These calculated values have been blurred a little, so none is exact.

When a Ga–Ga defect pair (Ga(Al)–Ga(Al)) in 2H-aluminum nitride is treated with approximate HSE, the complex binding energy (energy released on pairing) for Ga(Al)^× + Ga(Al)^× → (Ga(Al)-Ga(Al))^× is -0.25 eV.
Method: approximate r²SCAN; property: complex binding energy (energy released on pairing) for F(O)^• + Y(Ti)^× → (F(O)-Y(Ti))^•; structure: a F–Y defect pair (F(O)–Y(Ti)) in anatase titanium dioxide (I41/amd); value: about 0.77 eV.
Note on a Hf–N defect pair (Hf(Ge)–N(O)) in alpha-quartz germanium dioxide (P3121): complex binding energy (energy released on pairing) for n-type limit, EF = Ec with approximate HSE is about -0.63 eV.
Estimated complex binding energy (energy released on pairing) for Ba(Hf)^× + Si(Hf)^× → (Ba(Hf)-Si(Hf))^× for a Ba–Si defect pair (Ba(Hf)–Si(Hf)) in baddeleyite-type hafnium oxide (remark: the host may rearrange around Ba_Hf–Si_Hf(0); the host may rearrange around Ba_Hf(0)) (approximate PBE0): 1.9 eV.
The short answer is that the approximate HSE complex binding energy (energy released on pairing) for n-type limit, EF = Ec for a Hf–Si defect pair (Hf(Al)–Si(Al)) in wurtzite aluminum nitride (remark: the host may rearrange around Hf_Al–Si_Al(-2)) is about 1.6 eV.
For a system consisting of a Ca–Si defect pair (Ca(Hf)–Si(Hf)) in monoclinic hafnium oxide (remark: some electrons of Ca_Hf–Si_Hf(-4) may be the host's own; Ca_Hf–Si_Hf(-4) may not be converged; some electrons of Si_Hf(-2) may be the host's own), the approximate PBE0 complex binding energy (energy released on pairing) for Ca(Hf)′′ + Si(Hf)′′ → (Ca(Hf)-Si(Hf))′′′′ is -0.43 eV.
This section concerns an Al–P defect pair (Al(Ge)–P(Ge)) in α-quartz germanium dioxide (P3121), whose complex binding energy (energy released on pairing) for Al(Ge)^× + P(Ge)^• → (Al(Ge)-P(Ge))^• in approximate PBE0 is about 0.31 eV.
Approximate r²SCAN predicts the complex binding energy (energy released on pairing) for F(O)^× + La(Hf)′ → (F(O)-La(Hf))′ for a F–La defect pair (F(O)–La(Hf)) in HZO (Pc, an ordered alloy) to be 0.27 eV.
